Surrogate-model predictions for real and hypothetical materials (not first-principles results)

Task: estimate the ML-r2SCAN+rVV10 with HSE06 band edges result for I41md NbP(001) on Fm-3m BaTe(100) (remark: this method failed a lab check).
Answer: Schottky barrier height for electrons 0.2 eV